crystal & symmetry & system & method & remark & result \\
\hline
K$_2$NaHf$_2$P$_{11}$ & Pm, no. 6 & absolute temperature 300 K & ML-r²SCAN & - & median heat-carrier MFP 11.0 nm \\
V4Ir5Ga & P4/mmm & - & ML-r²SCAN & - & magnetization M 0.001 μ_B/atom \\
Mn$_3$FeGe$_3$ & Amm2, no. 38 & - & ML-r²SCAN & - & Fermi-level density of states 0.409 per eV per atom \\
Sr$_2$NiPtO$_6$ & C2/m, no. 12 & - & ML-r²SCAN & - & magnon bandwidth W 141 meV \\
LiPa2Cd2InO9 & P-1 & - & ML-r2SCAN shifted to the HSE06 gap & - & direct contribution to the absorption coefficient at 589 nm 0.0 per μm \\
Mg2RuAu & P4/mmm & - & ML-r²SCAN & - & heat of formation with spin-orbit effects included -0.30 eV atom⁻¹ \\
non-crystalline Sb$_{21}$Te$_{50}$Se$_{29}$ (at.%) & - & - & ML-r2SCAN+rVV10 & a learned potential made the glass & mean bond length 2.754 Å \\
Cu$_2$HgPdS$_4$ & I$\bar{4}$2m, no. 121 & absolute temperature 300 K & ML-r²SCAN & - & c-axis lattice thermal conductivity 1.48 W/m·K \\
Ba2SrS3 & P-3m1 & - & ML-r2SCAN+rVV10 & - & m$_n$* parallel to the (001) plane 0.45 m_0 \\
NbNiGe & Pnma & - & ML-r²SCAN & - & abs(P(E$_F$)) 3.2 % \\
Zr15Ga3Si4Sn2 & P-3m1 & - & ML-r²SCAN & - & A^U 0.29 \\
SrMn$_2$Cl$_6$ & P$\bar{3}$1m, no. 162 & - & ML-r2SCAN+U+rVV10 shifted to the HSE06 gap & - & birefringence at 589 nm 0.0169 \\